Properties predicted by machine learning for real and hypothetical materials (not simulated directly)

Ta2RhI6 in Pc, at 300 K by ML-r2SCAN -> phonon thermal conductivity κph in grains of size 100 nm 0.96 W/mK
Mg3CdZn2S6 in Cm by ML-r2SCAN+rVV10 -> E 64 GPa